ML-r²SCAN predicts that V5Sn4 (100) (space group I4/m) has a WF of 4.41 eV.
ML-r2SCAN+rVV10 predicts that Cd4P2Te (space group P42/mnm) has a formation energy per atom of -0.20 eV/atom.
ML-r²SCAN predicts that melt-quenched amorphous Si0.83Ti0.12Al0.05O1.093N0.588 (remark: a learned potential made the glass) has an energy of formation of -2.20 eV/atom.
ML-HSE gives Lu3BiO7 (102) (space group P-1) (from the bulk band edges) an ionization energy of 7.32 eV.
ML-r²SCAN gives BaGa(BO3)F2 (10-10) (space group P-62c) a γ_surf of 0.86 J m⁻².
ML-r2SCAN+rVV10 predicts that Sb(0001) on a NaYS2(10-14) substrate, coincidence cell 2 (remark: this method failed a lab check) has a work of separation (WoS) of 0.33 J m⁻².
ML-GGA-PBEsol gives RuMn5 (space group P4/mmm) an electron-phonon resistivity at 300 K of 40.5 uOhm cm.
ML-r²SCAN gives melt-quenched amorphous Co54Ge8B38 (remark: a learned potential made the glass; the modulus is about 15% above a fully relaxed glass's) an elastic modulus (E) of 198 GPa.
ML-r²SCAN gives Cd3Ga2O6 (space group I4/mmm) an ε∞ of 4.75.
ML-HSE predicts that Nb6InFeO12 (space group R3m) has a formation energy per atom of -2.31 eV/atom.
ML-GGA-PBEsol predicts that Ti2TaC2 (space group R3m) has a predicted band-gap energy of 0.00 eV.
ML-r2SCAN with HSE06 band edges predicts that a substitutional Al impurity at the Mg site in magnesium sulfide (space group Fm-3m) (remark: further charges may be stable) has a transition level ε(+1/0) measured from the VBM of 3.55 eV.
ML-r²SCAN gives TaMoN on AlGaAs2(001) an interface energy per unit area of 0.37 J m⁻².
ML-r2SCAN+rVV10 gives CsTlSnSe3 (space group C2/m) a mh* of 1.40 m0.
ML-r2SCAN+rVV10 gives Be(NO3)2·4H2O (space group I-42d) a formation energy per atom of -1.01 eV/atom.
ML-r2SCAN and r2SCAN+rVV10 gives Bi2Ge4Se7 (space group R-3m) a static dielectric constant κ of 178.
ML-HSE gives Cu3B2O6 (space group P-1) an ε∞ of 3.47.
ML-HSE06+SOC gives Ge/In0.5Al0.5P on GaAs(001) (remark: this method failed a lab check) a valence-band offset (Ge minus In0.5Al0.5P) of 1.32 eV.
ML-r2SCAN+rVV10 predicts that Re(0001) on Ti2N(110) (anti-rutile structure) (remark: this method failed a lab check) has an interfacial cleavage energy of 3.88 J m⁻².
an ML model of an optimally tuned hybrid with spin-orbit coupling gives Bi2In4S9 (space group P-3c1) a predicted band-gap energy of 1.77 eV.
ML-r²SCAN gives Cu3Mg5 (space group Cmmm) a formation energy per atom of -0.05 eV/atom.
ML-r²SCAN gives FeCu3 (0001) (space group P63/mmc) a WF of 4.78 eV.
ML-r2SCAN+rVV10 predicts that Ta2In2WSe10 (space group Amm2) has a formation energy per atom of -0.67 eV/atom.
ML-r2SCAN+D3 predicts that melt-quenched amorphous Ga14Si11Te49S26 (remark: a learned potential made the glass) has a predicted band gap excluding tail states of 1.18 eV.
ML-r2SCAN+rVV10 with HSE06 band edges gives a substitutional Tb impurity at the Cd site in ordered Cd0.5Zn0.5Te (space group P-4m2) (remark: further charges may be stable; 4f levels left out) a transition level ε(+1/0) measured from the VBM of 1.79 eV.
ML-r²SCAN predicts that amorphous Al57Mg28Si15 oxide (remark: a learned potential made the glass) has an energy of formation of -3.03 eV/atom.
ML-r2SCAN+U gives a neutral Ca monovacancy in Ca14CoMnO16 (space group P4/mmm) (under calcium-rich conditions) a formation energy of 5.02 eV.
ML-r2SCAN+rVV10 with HSE06 band edges predicts that P63/mmc WSe2(0001) on P3121 AlAsO4(0001) has a valence-band offset (WSe2 minus AlAsO4) of 3.70 eV.
ML-r²SCAN gives BaHgGa (031) (space group Imm2) a γ_surf of 0.54 J m⁻².
ML-r²SCAN predicts that Sc3N (10-17) (space group R-3m) has a γ_surf of 1.33 J m⁻².
ML-r2SCAN+rVV10 gives melt-quenched amorphous Ga23Ge22Se55 (remark: a learned potential made the glass) a mass per unit volume of 4.77 g/cm3.
ML-r2SCANh gives MnMoTeO6 (space group P21212) (remark: without LO-TO splitting) a maximum zone-center phonon frequency (no LO-TO splitting) of 958 cm^-1.